Estimates from a network trained on simulations for known or invented materials (not simulated directly).

rock-salt niobium nitride (100) deposited on cubic lithium bromide (110) / ML-r²SCAN+rVV10 (remark: this method failed a lab check) / work of separation: 0.56 J m⁻²
hexagonal potassium arsenide (10-10) deposited on monoclinic hafnium oxide (10-1) / ML-r²SCAN+rVV10 (remark: this method failed a lab check) / work of separation: 0.85 J m⁻²
P4/nmm PrOI(001) on Amm2 KNbO3(100), fit 2 / ML-r²SCAN+rVV10 (remark: this method failed a lab check) / work of separation: 0.20 J m⁻²
hexagonal neodymium(0001) deposited on cubic beryllium sulfide (110) / ML-r²SCAN+rVV10 (remark: this method failed a lab check) / work of separation: 1.42 J m⁻²
tetragonal copper tungsten sulfide (001) deposited on NaCl-type potassium iodide (100) / ML-r²SCAN+rVV10 (remark: this method failed a lab check) / work of separation: 0.19 J m⁻²
rhombohedral KDyS2(10-11) deposited on cubic carbon(100) / ML-r²SCAN+rVV10 (remark: this method failed a lab check) / work of separation: 1.13 J m⁻²
face-centered cubic palladium(110) deposited on tetragonal zinc fluoride (100) / ML-r²SCAN+rVV10 (remark: this method failed a lab check) / work of separation: 0.74 J m⁻²
cubic Laves phase NdMg2(110) deposited on cubic ScPt3(110), lattice match 2 / ML-r²SCAN+rVV10 (remark: this method failed a lab check) / work of separation: 4.18 J m⁻²
cubic Ba3SnO(110) deposited on monoclinic molybdenum ditelluride (001) / ML-r²SCAN+rVV10 (remark: this method failed a lab check) / work of separation: 0.88 J m⁻²
Pm-3m Ti3AlN(110) on P63/mmc SrIn2P2(10-10) / ML-r²SCAN+rVV10 (remark: this method failed a lab check) / work of separation: 2.23 J m⁻²
P63/mmc La(0001) on R-3m B6As(10-11) / ML-r²SCAN+rVV10 (remark: this method failed a lab check) / work of separation: 3.43 J m⁻²
orthorhombic dimolybdenum carbide (101) deposited on hexagonal boron nitride (0001) / ML-r²SCAN+rVV10 (remark: this method failed a lab check) / work of separation: 0.71 J m⁻²